Surrogate-model predictions

We ran ML-estimated r2SCAN+rVV10 on molybdenum(110) on top of Ti-terminated 312 MAX-type titanium silicon carbide (0001) (remark: this method has passed no lab check, and failed one on pairs that react) and found that its work of separation W<sub>sep</sub> is 4.9 J/m^2.
We ran ML-estimated r2SCAN+rVV10 on ferric oxide (10-11) covered by zirconium silicon sulfide (001) (remark: this method failed a lab check: work of separation) and found that its work of separation W<sub>sep</sub> is 0.59 J/m^2.
We ran ML-estimated r2SCAN+rVV10 on barium(110) on top of rock salt-type sodium chloride (001) (remark: this method failed a lab check: a work of adhesion's change between two substrates) and found that its work of separation W<sub>sep</sub> is 0.27 J/m^2.
When gold(100) covered by strontium(0001) is calculated with ML-estimated r2SCAN+rVV10, the work of separation W<sub>sep</sub> is 2.53 J/m^2.
We ran ML-estimated r2SCAN+rVV10 on Y<sub>2</sub>BiO<sub>2</sub>(103) covered by TbMg(110) and found that its work of separation W<sub>sep</sub> is 1.62 J/m^2.
We ran ML-estimated r2SCAN+rVV10 on Pm-3m YZn(110) on Pm-3m Ti3InN(100) and found that its work of separation W<sub>sep</sub> is 2.44 J/m^2.
We ran ML-estimated r2SCAN+rVV10 on ε-GaSe(0001) covered by iridium(110) (remark: this method failed a lab check: work of separation) and found that its work of separation W<sub>sep</sub> is 1.26 J/m^2.
We ran ML-estimated r2SCAN+rVV10 on BaMg<sub>2</sub>Bi<sub>2</sub>(0001) covered by xenon(110) and found that its work of separation W<sub>sep</sub> is 0.15 J/m^2.
We ran ML-estimated r2SCAN+rVV10 on NbIr(101) covered by monoclinic molybdenum dioxide (10-1) and found that its work of separation W<sub>sep</sub> is 3.31 J/m^2.
When Pnnm In4Se3(010) on P4/nmm LaCuOSe(102) is calculated with ML-estimated r2SCAN+rVV10, the work of separation W<sub>sep</sub> is 0.51 J/m^2.
When tantalum diboride (10-11) covered by Zr<sub>2</sub>InN(0001) is calculated with ML-estimated r2SCAN+rVV10, the work of separation W<sub>sep</sub> is 4.48 J/m^2.
When osmium(0001) on top of indium oxide (11−20) (corundum type) is calculated with ML-estimated r2SCAN+rVV10 (remark: this method failed a lab check: a work of adhesion's change between two substrates), the work of separation W<sub>sep</sub> is 1.96 J/m^2.